## amorphous In6Se73Te21
ML-r2SCAN+rVV10 results
remark: a learned potential made the glass
formation energy relative to the pure elements: 0.02 eV/atom

## Fe–La–Si metallic glass (68 at.% Fe, 17 at.% La and 15 at.% Si)
ML-r2SCAN meta-GGA results
remark: a learned potential made the glass
formation energy relative to the pure elements: -0.03 eV/atom

## a-HfKSiO<sub>x</sub> (Hf:K:Si = 49:29:22)
ML-r2SCAN+rVV10 results
remark: a learned potential made the glass
formation energy relative to the pure elements: -3.27 eV/atom

## amorphous hafnium barium oxide (Ba/(Hf+Ba) = 0.05)
ML-r2SCAN+rVV10 results
remark: a learned potential made the glass
formation energy relative to the pure elements: -3.72 eV/atom

## amorphous Zr80Nb13B7
ML-r2SCAN meta-GGA results
remark: a learned potential made the glass
formation energy relative to the pure elements: 0.08 eV/atom

## amorphous Nb80Si20 oxide
ML-r2SCAN+rVV10 results
remark: a learned potential made the glass
formation energy relative to the pure elements: -2.85 eV/atom

## a-AlSiGeBO<sub>x</sub> (Al:Si:Ge:B = 73:16:7:4)
ML-r2SCAN+rVV10 results
remark: a learned potential made the glass
formation energy relative to the pure elements: -3.01 eV/atom

## Fe–La–Al–Si metallic glass (77 at.% Fe, 13 at.% La, 3 at.% Al and 7 at.% Si)
ML-r2SCAN meta-GGA results
remark: a learned potential made the glass
formation energy relative to the pure elements: 0.04 eV/atom